Surrogate-model predictions for real and hypothetical materials (not calculations).

ML-r²SCAN with HSE06 band edges gives a lithium substitutional on strontium in orthorhombic GaScSr2O5 (growth conditions giving the lowest defect formation energy) (remark: further charges may be stable) a formation energy ΔEf with the Fermi level at the center of the bandgap of 0.6 eV.